Estimated by a model fitted to DFT

ML-estimated r2SCAN+rVV10 predicts that P63/mmc NiSb(10-11) on Pmmn Ag3Sn(001) has a work of separation W_sep of 1.91 J m-2. ML-estimated r2SCAN+rVV10 predicts that a Zr5Si3(10-10)/GdScO3(001) junction (remark: this method failed a lab check: work of separation) has a work of separation W_sep of 2.58 J m-2. ML-estimated r2SCAN+rVV10 predicts that P6/mmm ThIr5(10-10) on Fm-3m Co2FeAl(111) has a work of separation W_sep of 4.67 J m-2. ML-estimated r2SCAN+rVV10 predicts that an Ir2Si(001)/La2TiO5(001) junction (remark: this method failed a lab check: work of separation) has a work of separation W_sep of 2.06 J m-2. ML-estimated r2SCAN+rVV10 predicts that a ScAlO3(100)/SrTe(100) junction has a work of separation W_sep of 1.09 J m-2. ML-estimated r2SCAN+rVV10 gives P63/mmc Ti2GaC(0001) on P63/mcm Hf5Ge3(10-10) a work of separation W_sep of 4.18 J m-2. ML-estimated r2SCAN+rVV10 predicts that CuZn(110) in contact with B-terminated MgB2(0001) (aluminium diboride structure) (remark: this method has passed no lab check, and failed one on pairs that react) has a work of separation W_sep of 3.51 J m-2. ML-estimated r2SCAN+rVV10 predicts that Na(110) in contact with MoO2(−101) (tugarinovite structure) (remark: this method has passed no lab check, and failed one on pairs that react) has a work of separation W_sep of 1.38 J m-2. ML-estimated r2SCAN+rVV10 gives a NbSi2(10-10)/BeO(11-20) junction (remark: this method failed a lab check: work of separation) a work of separation W_sep of 0.94 J m-2. ML-estimated r2SCAN+rVV10 gives a ScGe2(021)/KDyS2(10-14) junction (remark: this method failed a lab check: work of separation) a work of separation W_sep of 0.78 J m-2. ML-estimated r2SCAN+rVV10 gives a WN(10-10)/Pd(100) junction a work of separation W_sep of 2.2 J m-2. ML-estimated r2SCAN+rVV10 predicts that Im-3m Li(111) on P-3m1 CaO2H2(0001) (remark: this method failed a lab check: work of separation) has a work of separation W_sep of 0.61 J m-2. ML-estimated r2SCAN+rVV10 predicts that La(111) in contact with Sn-terminated Zr2SnC(0001) (211 MAX structure) (remark: this method has passed no lab check, and failed one on pairs that react) has a work of separation W_sep of 2.7 J m-2. ML-estimated r2SCAN+rVV10 predicts that a LaZn5(0001)/SiC2N4(111) junction (remark: this method failed a lab check: work of separation) has a work of separation W_sep of 1.34 J m-2. ML-estimated r2SCAN+rVV10 gives Ga(010) on ZrO2(100) (polar orthorhombic hafnia structure) (remark: this method failed a lab check: a work of adhesion's change between two substrates) a work of separation W_sep of 0.9 J m-2. ML-estimated r2SCAN+rVV10 predicts that a Cr3C2(100)/Ti(10-11) junction has a work of separation W_sep of 5.33 J m-2. ML-estimated r2SCAN+rVV10 gives an YRh2(110)/tetragonal MoO2(100) junction a work of separation W_sep of 2.81 J m-2. ML-estimated r2SCAN+rVV10 gives an Al(110)/RhSi(110) junction a work of separation W_sep of 2.38 J m-2. ML-estimated r2SCAN+rVV10 predicts that a Ti5Al2C3(0001)/rhombohedral LaAlO3(11-20) junction (remark: this method failed a lab check: work of separation) has a work of separation W_sep of 2.52 J m-2. ML-estimated r2SCAN+rVV10 predicts that a Sn(100)/In4Se3(010) junction (remark: this method failed a lab check: work of separation) has a work of separation W_sep of 0.32 J m-2. ML-estimated r2SCAN+rVV10 predicts that a NdHg(110)/SmSI(0001) junction (remark: this method failed a lab check: work of separation) has a work of separation W_sep of 0.66 J m-2. ML-estimated r2SCAN+rVV10 gives a HfN(100)/KH(100) junction (remark: this method failed a lab check: work of separation) a work of separation W_sep of 0.71 J m-2. ML-estimated r2SCAN+rVV10 predicts that Ba(110) in contact with ZnWO4(010) (wolframite structure) (remark: this method failed a lab check: a work of adhesion's change between two substrates) has a work of separation W_sep of 1.45 J m-2. ML-estimated r2SCAN+rVV10 predicts that a MnPd(001)/Ti2C(100) junction has a work of separation W_sep of 3.33 J m-2. ML-estimated r2SCAN+rVV10 gives a ZnO(11-20)/BiFeO3(11-20) junction a work of separation W_sep of 1.56 J m-2. ML-estimated r2SCAN+rVV10 predicts that a Ti2AlN(0001)/Ge(111) junction (remark: this method failed a lab check: work of separation) has a work of separation W_sep of 3.28 J m-2. ML-estimated r2SCAN+rVV10 predicts that a Ti2GaN(0001)/YH2(111) junction has a work of separation W_sep of 2.38 J m-2. ML-estimated r2SCAN+rVV10 predicts that CuZn(110) on TiSi2(010) (C49 structure) (remark: this method has passed no lab check, and failed one on pairs that react) has a work of separation W_sep of 3.25 J m-2. ML-estimated r2SCAN+rVV10 gives a Dy(0001)/MnPt(101) junction a work of separation W_sep of 3.31 J m-2. ML-estimated r2SCAN+rVV10 gives a Tm(10-11)/Ru(10-10) junction a work of separation W_sep of 4.45 J m-2. ML-estimated r2SCAN+rVV10 gives R3m MoS2(0001) on Pna21 CdP2(100) a work of separation W_sep of 0.37 J m-2. ML-estimated r2SCAN+rVV10 gives a Nb3B2(110)/Ni3S2(21-31) junction a work of separation W_sep of 3.74 J m-2.